Rough figures, taken from calculations and perturbed at random

| compound | space group | case | theory | remark | result |
|---|---|---|---|---|---|
| cubic yttria | - | vacancy–silicon defect pair (V(O)–Si(Y)) | approximate DFT-HSE06 | - | binding energy for Fermi level at the host's own trapped hole's level (positive means attraction) 0.05 eV |
| m-hafnia | - | copper–scandium defect pair (Cuᵢ–Sc(Hf)) | approximate DFT-HSE06 | - | (2-/0) level relative to the valence band maximum 4.27 eV |
| alpha-aluminum oxide | - | vacancy–hafnium defect pair (V(Al)–Hf(Al)) | approximate DFT-HSE06 | v_Al can rearrange into a lower defect | binding energy for Hf(Al)× + V(Al)′′′ ⇌ (Hf(Al)-V(Al))′′′ (positive means attraction) 0.69 eV |
| h-boron nitride | P6₃/mmc, no. 194 | silicon–aluminum defect pair (Si(B)–Al(B)) | approximate DFT-HSE06 | - | (0/1+) level relative to the valence band maximum 3.33 eV |
| CuAu-I ordered InGaAs₂ | P4̄m2, no. 115 | tellurium–silicon defect pair (Te(As)–Si(In)), an ordered alloy | approximate DFT-HSE06 | - | binding energy for E_F at the VBM (positive means attraction) -0.77 eV |
| 4H-silicon carbide | - | fluorine–oxygen defect pair (Fᵢ–O(C)) | approximate DFT-HSE06 | - | (0/1+) level relative to the valence band maximum 2.46 eV |
| monoclinic gallium(III) oxide | - | gallium–nitrogen defect pair (Gaᵢ–N(O)) | approximate DFT-HSE06 | - | binding energy for neutral pair from neutral constituents (positive means attraction) 2.82 eV |
| monoclinic ZrO2 | P21/c | Cl on O's site | approximate DFT-HSE06 | - | (0/1+) level relative to the valence band maximum 4.84 eV |